RbYGeSe3 (space group #11)
functional: ML-r2SCAN+rVV10
electron band mass: 0.41 mₑ

Zn (10-10) contact to phosphorene monolayer
functional: ML-r2SCAN+rVV10 with HSE06 band edges
remark: this method failed a lab check
n-type Schottky barrier height: 0.39 eV

K2TiGe3O9 (space group #176)
functional: ML-DFT (r2SCAN)
electronic part of the relative permittivity (εel): 3.27

InTeBr in bilayer form
functional: ML-r2SCAN+rVV10
remark: this method failed a lab check
work of adhesion (Wad): 0.203 J m⁻²

CaPtGa (space group Pnma), (001) surface
functional: ML-DFT (r2SCAN)
work function: 2.87 eV

TiCrCo (space group #38)
functional: ML-hybrid DFT (HSE06)
estimated band gap: 0.00 eV

CaZn4S5 (space group P3m1)
functional: ML-DFT (r2SCAN)
r2SCAN high-frequency relative permittivity: 5.15

BiTi2O5 (space group #2)
functional: ML-r2SCAN+U
enthalpy of formation: -2.72 eV atom⁻¹

RbScPbBr6 (space group #162)
functional: ML-hybrid DFT (HSE06)
estimated band gap: 4.26 eV

C20H24CuN2O4 (space group #2)
functional: ML-r2SCAN+rVV10
enthalpy of formation: -0.20 eV atom⁻¹

Ba3Ca/amorphous HfO2 interface, interfacial oxygen 2 nm⁻²
functional: ML-DFT (r2SCAN)
remark: a learned potential made the glass; this method failed a lab check
eWF: 3.28 eV

amorphous Si0.62Al0.28Sr0.1OxNy (N/(N+O) = 0.13)
functional: an ML model of a learned potential
mass density: 2.73 g/cc

AlTiTaO6 (space group #102)
functional: ML-DFT (r2SCAN)
total (electronic + ionic) dielectric constant: 42.2

Ba3Mn2ZrO9 (space group P63/mmc)
functional: ML-r2SCAN+U and HSE06
total (electronic + ionic) dielectric constant: 25.8

Ti4HNS2 (space group #164)
functional: ML-DFT (r2SCAN)
unscreened plasma frequency: 3.03 eV

K2NiF4-type Sr2MnO4
functional: ML-r2SCAN+U
remark: without LO-TO splitting
maximum zone-center phonon frequency (no LO-TO splitting): 559 cm-1

HfN (100) [Fm-3m] contact to MgI2 (0001) [P-3m1]
functional: ML-r2SCAN+rVV10 with HSE06 band edges
remark: this method failed a lab check
n-type Schottky barrier height: -0.03 eV

junction between Zn0.8125Cd0.1875S and Si0.75Ge0.25 on Ge(110)
functional: ML-HSE06 with spin–orbit coupling
remark: this method failed a lab check
Ev(Zn0.8125Cd0.1875S) - Ev(Si0.75Ge0.25): -1.55 eV

Cs2KPuO5 (space group Immm)
functional: ML-hybrid DFT (HSE06)
estimated band gap: 3.12 eV

Mg6Zn3Sb4P6 (space group #14), temperature: 300 K
functional: ML-r2SCAN+rVV10
monoisotopic lattice thermal conductivity: 1.44 W m-1 K-1

PmAgW2O8(11-1) surface (space group #12), from the bulk band edges
functional: ML-DFT (r2SCAN)
remark: 4f levels left out
VBM depth below vacuum: 7.15 eV

amorphous Ba0.53Si0.47OxNy (N/(N+O) = 0.31)
functional: ML-r2SCAN+rVV10
remark: a learned potential made the glass
formation energy: -2.54 eV atom⁻¹

V8N (100) [P4_2/mnm]/Cu2ZnSiTe4 (001) [I-42m] interface
functional: ML-r2SCAN+rVV10
remark: this method failed a lab check
ideal work of separation (W_sep): 2.69 J m⁻²

MgTe2F10 (space group #8)
functional: ML-DFT (r2SCAN)
r2SCAN high-frequency relative permittivity: 2.39